{"compound": "AcMg3Ga2N2", "space_group": "Cm", "method": "ML-r²SCAN", "bulk modulus B_0 [GPa]": 75}
{"compound": "Ba2YSbO6", "space_group": "Fm-3m", "system": "Cl substituting for O", "method": "ML-DD-RSH-CAM", "remark": "further charges may be stable", "donor level (+1/0) above E_v [eV]": 5.76}